Task: estimate the ML-r2SCAN+rVV10 result for amorphous Zr–Si (12 at.% Zr and 88 at.% Si, ρ = 2.439 g/cm³) (remark: a learned potential made the glass).
Answer: formation energy 0.1 eV/atom

Q: What does ML-DFT-r2SCAN give for the Al(Zr) alloy at 500 K?
A: The free energy of segregation to grain boundaries is -0.5 eV.